Calculated results with some random noise added

approximate HSE06 hybrid DFT run on wurtzite AlN in P6_3mc, #186, Y_Al–Hf_Al pair finished: binding energy (positive if they attract) (Hf_Al(+1) + Y_Al(0) → Hf_Al–Y_Al(+1)) = 0.16 eV
approximate HSE06 hybrid DFT run on monoclinic HfO2, N_i–N_i pair (remark: the host may rearrange around N_i–N_i(-4); N_i–N_i(-4) may not be converged; N_i(-3) can rearrange into a lower defect; the host may rearrange around N_i(-3); N_i can rearrange into a lower defect) finished: binding energy (positive if they attract) (N_i(-3) + N_i(-1) → N_i–N_i(-4)) = 0.52 eV
approximate HSE06 hybrid DFT run on rhombohedral LaAlO3, H_i–Mg_Al pair finished: binding energy (positive if they attract) (Mg_Al(0) + H_i(+1) → Mg_Al–H_i(+1)) = 0.17 eV
approximate HSE06 hybrid DFT run on alpha-Al2O3 in R-3c, Ge on Al's site next to Ti on Al's site finished: binding energy (positive if they attract) (Fermi level at mid-gap) = 0.06 eV
approximate HSE06 hybrid DFT run on wurtzite GaN in P63mc, Ge on Ga's site next to Mn on Ga's site finished: binding energy (positive if they attract) (Ge_Ga(+1) + Mn_Ga(-1) → Ge_Ga–Mn_Ga(0)) = 0.46 eV
approximate HSE06 hybrid DFT run on 4H-SiC in P63mc, interstitial F next to interstitial O finished: binding energy (positive if they attract) (F_i(+1) + O_i(0) → F_i–O_i(+1)) = 2.38 eV
approximate HSE06 hybrid DFT run on zinc-blende ZnSe in F-43m, Cl on Se's site next to Cl on Se's site finished: binding energy (positive if they attract) (Cl_Se(+1) + Cl_Se(+1) → Cl_Se–Cl_Se(+2)) = -0.25 eV
approximate HSE06 hybrid DFT run on cubic Y2O3 in Ia-3, Ge on Y's site next to N on O's site finished: binding energy (positive if they attract) (Ge_Y(-1) + N_O(-1) → Ge_Y–N_O(-2)) = 0.26 eV
approximate HSE06 hybrid DFT run on alpha-quartz SiO2 in P3221, C on Si's site next to interstitial O finished: binding energy (positive if they attract) (between neutral defects) = 0.95 eV
approximate HSE06 hybrid DFT run on diamond-cubic Ge in Fd-3m, vacancy of Ge next to interstitial Li (remark: the atom fills the vacancy) finished: binding energy (positive if they attract) (v_Ge(-1) + Li_i(+1) → v_Ge–Li_i(0)) = 0.71 eV
approximate HSE06 hybrid DFT run on ZB GaAs, V_As–N_As pair (remark: N_As–v_As can rearrange into a lower defect; v_As can rearrange into a lower defect) finished: binding energy (positive if they attract) (N_As(0) + v_As(+1) → N_As–v_As(+1)) = 0.2 eV
approximate HSE06 hybrid DFT run on wurtzite ZnO in P63mc, Ga on Zn's site next to a vacancy of Zn finished: binding energy (positive if they attract) (Fermi level at the valence band's top) = -0.12 eV
approximate HSE06 hybrid DFT run on m-ZrO2, Ge_Zr–Ge_Zr pair finished: binding energy (positive if they attract) (Fermi level at mid-gap) = 0.21 eV
approximate HSE06 hybrid DFT run on HfSiO4 in I41/amd, vacancy of Hf next to a vacancy of O finished: binding energy (positive if they attract) (between neutral defects) = 6.3 eV
approximate HSE06 hybrid DFT run on diamond cubic Si in Fd-3m, #227, Na_i–Pt_Si pair finished: binding energy (positive if they attract) (Pt_Si(0) + Na_i(+1) → Pt_Si–Na_i(+1)) = 0.61 eV
approximate HSE06 hybrid DFT run on cubic InP in F-43m, #216, Si_In–N_P pair finished: binding energy (positive if they attract) (N_P(0) + Si_In(+1) → N_P–Si_In(+1)) = 0.14 eV
approximate HSE06 hybrid DFT run on hexagonal GeO2, N_O–N_O pair finished: binding energy (positive if they attract) (N_O(0) + N_O(+1) → N_O–N_O(+1)) = 3.07 eV
approximate HSE06 hybrid DFT run on cubic Sc2O3 in Ia-3, #206, V_Sc–Si_Sc pair finished: binding energy (positive if they attract) (Si_Sc(-1) + v_Sc(-3) → Si_Sc–v_Sc(-4)) = -0.31 eV
approximate HSE06 hybrid DFT run on InGaZnO4 in P2/m, #10, V_Zn–W_In pair, an ordered alloy finished: binding energy (positive if they attract) (W_In(+2) + v_Zn(-2) → W_In–v_Zn(0)) = 1.86 eV
approximate HSE06 hybrid DFT run on ordered Hf0.5Zr0.5O2 in Pc, #7, W_Hf–Ga_Hf pair, an ordered alloy (remark: some electrons of Ga_Hf–W_Hf(-7) may be the host's own; Ga_Hf–W_Hf(-7) may not be converged; the host may rearrange around Ga_Hf–W_Hf(-7); some electrons of Ga_Hf(-3) may be the host's own; the host may rearrange around Ga_Hf(-3); some electrons of W_Hf(-6) may be the host's own; W_Hf(-6) may not be converged; the host may rearrange around W_Hf(-6); a level of Ga_Hf–W_Hf may be missing) finished: binding energy (positive if they attract) (Fermi level at the conduction band's bottom) = -0.85 eV